Formula	Space group	Method	Result
Sc₂Ge	P6̄2m, hexagonal	ML-r²SCAN	predicted E_gap 0.0 eV
AgZn₂(PO₄)₂	I4cm, tetragonal	ML-r²SCAN	shear modulus G 24 GPa